At the ML-r2SCAN+rVV10 with HSE06 band edges level, Cu at an interstitial site in NaCl-type potassium hydride (remark: further charges may be stable) shows a transition level above valence band (+1/0) of 4.1 eV.